Estimates, from a fitted model

Columns: ML-estimated Debye characteristic temperature [K]; ML-estimated modulus of compression [GPa]; ML-estimated volume per atom [Å^3]
SrMg2As2 = 346 48.6 25.0
Ca4OBr6 [P63mc, #186] = 207 29.5 26.7
Mn9TlSi3Rh3 = 383 118 14.20
GdFeSi3 = 435 118 16.02
V2AlO = 511 175 11.70
Ge5Ce2Re3 = 268 139 18.53
Fe1.06Te0.4Se0.6 = 197 34.7 19.91
ZnS0.9Se0.1 = 334 76 20.0
Cs3Lu3Ag2Se25W6 = 146 22.1 28.3
Lu1.65Ni21Al0.02B5.98 [Fm-3m, #225] = 427 212 10.34
ZrSb0.21As1.19Se0.5 = 342 106 20.2
CsGdSnS4 = 185 25.4 29.2
MgAs0.01Cu2N1.99 = 440 132 10.65
NdSnAg = 256 67 24.7
Ag13Sr [Fm-3c, #226] = 216 88 18.70
V2In = 395 134 16.03
SrSi2Rh3 = 435 155 16.42
HfNiC2 = 522 223 10.61
Tb0.68Ba0.17Au4Sb12 = 188 68 26.5
Ba2Eu2NiPtO8 = 309 127 14.14
CsHg4As3 [R-3m, #166] = 117 26.8 27.8
ZrCu2GeTe3Se2 = 202 38.0 25.1
Cs3MgB5 = 229 24.3 25.8
EuNi4SnSb11 = 246 78 23.0
Na2Ti2Nb2Te = 249 52 21.3
HfTiRu = 297 173 17.24
YCu3Ru4O12 [Im-3] = 490 227 10.22
V0.88Ta0.12 = 337 163 14.32
Hg2P7H9SNCl4 = 184 14.4 17.26
VScS2O8 = 405 35.9 12.78
ZnCu2SrS2Se2 = 251 58 21.1
PrV2Ge2C = 404 134 15.66